Calculated results with some random noise added

| Crystal | Space group | Case | Method | Remark | E_C − ε(+2/0) [eV] |
|---|---|---|---|---|---|
| beta-Ga2O3 | C2/m | Cl atom occupying an O site next to substitutional F on the O sublattice | approximate HSE06 | the host may rearrange around Cl_O–F_O(0); at or just beyond a band edge in HSE06 | -0.48 |